Estimates from a network trained on simulations for materials that may not exist (not simulated directly).

Crystal & Symmetry & Theory & Remark & Result \\
\hline
NbW5Mo6 & Immm & ML-r2SCAN & - & real part of the dielectric function at 633 nm -0.1 \\
BiMg2HgAl5Te9 & P1 & ML-r2SCAN+rVV10 and r2SCAN & - & effective LO phonon energy ħω_LO 24.4 meV \\
Ba3Fe2GeO8 & Pmc21 & ML-r2SCAN+U & - & minimum lattice thermal conductivity κ_min 0.90 W/m-K \\
monoclinic MoCuF₈ & C2/m & ML-r2SCAN & - & max. atomic moment 0.73 Bohr magnetons \\
Pd₃Sn(100) [Pm3̄m] on AlTi₄N₃(0001) [P6₃/mmc] & - & ML-r2SCAN+rVV10 & - & contact potential difference V_CPD 0.14 eV \\
tetragonal SrFeTa₂ & P4/mmm & ML-r2SCAN & - & imaginary dielectric function ε2 (interband only) at 1.25 eV 25.7 \\
tetragonal Ag₇Ni₂In₇Zn₂La₂ & I4/mmm & ML-r2SCAN & - & second-order elastic constant C13 65 GPa \\
cubic Mo₂ZnTa₆Sc & Pm3̄m & ML-r2SCAN & - & imaginary dielectric function ε2 (interband only) at 1.25 eV 36.5 \\
amorphous Fe52B38P10 & - & ML-r2SCAN & a learned potential made the glass & average bond length 2.323 Å \\
tetragonal Hg₃RhBa₂Ge₄ & P4̄m2 & ML-r2SCAN & - & imaginary part of the dielectric function at 633 nm 14.7 \\
triclinic HfFeH₆ & P1̄ & ML-r2SCAN+U & - & VB1–VB2 splitting in the spin channel of the VBM 0.063 eV \\
orthorhombic BeHgSe₂ & Pna2₁ & ML-r2SCAN with spin–orbit coupling & - & SOC-corrected r2SCAN band gap 1.34 eV \\
monoclinic In₃Au₂Zr₄ & C2/m & ML-r2SCAN & - & imaginary dielectric function ε2 (interband only) at 3 eV 15.1 \\
monoclinic Au₃RhPd₂Ga₄ & P2₁ & ML-r2SCAN & - & product of resistivity and electron mean free path along the least favourable axis 21.1 ×10⁻¹⁶ Ω m² \\
monoclinic Mn₂O₄H & Pm & ML-HSE06 & - & atomic volume 9.02 Å3/atom \\
Ag3B7O13Br & P1 & ML-r2SCAN shifted to the HSE06 gap & - & birefringence at 589 nm 0.88 \\